# Machine-learning estimates for possibly hypothetical materials

We ran ML-r2SCAN+rVV10 on Ga6Al2As4P3N in Pnnm, No. 58 (at 300 K) and found that its tunnelling percent of conductivity is 0.6.

We ran ML-r2SCAN+rVV10 on InCdPSe in R3m, No. 160 (at 300 K) and found that its tunnelling percent of conductivity is 0.3.

When the magnesium gallium hafnium oxide MgGaHfO4 in P4_122, No. 91 (at 300 K) is calculated with ML-r2SCAN+U, the tunnelling percent of conductivity is 7.4.

When the titanium manganese vanadium oxide TiMn2V3O10 in P-4m2, No. 115 (at 300 K) is calculated with ML-r2SCAN+U, the tunnelling percent of conductivity is 12.7.

When MgZnCl4 in P21/c (at 300 K) is calculated with ML-r2SCAN+U, the tunnelling percent of conductivity is 22.6.

We ran ML-r²SCAN on the strontium calcium vanadium oxide SrCaV2O7 in Pnma, No. 62 (at 300 K) and found that its tunnelling percent of conductivity is 44.9.

When InLiTe2O8 in C2/c, No. 15 (at 300 K) is calculated with ML-r²SCAN, the tunnelling percent of conductivity is 6.6.

We ran ML-r2SCAN+rVV10 on In2TeSe in P-6m2, No. 187 (at 300 K) and found that its tunnelling percent of conductivity is 0.8.

When BaFe2OSe2 in Pmmn (at 300 K) is calculated with ML-r²SCAN, the tunnelling percent of conductivity is 3.5.

When Sc6MnSi2S14 in P-3m1 (at 300 K) is calculated with ML-r²SCAN, the tunnelling percent of conductivity is 12.3.

We ran ML-r2SCAN+rVV10 on Ga2Mg2CaNa3P15 in R-3m, No. 166 (at 300 K) and found that its tunnelling percent of conductivity is 18.1.

We ran ML-r2SCAN+U on the scandium chromium oxide Sc3CrO6 in R-3, No. 148 (at 300 K) and found that its tunnelling percent of conductivity is 3.5.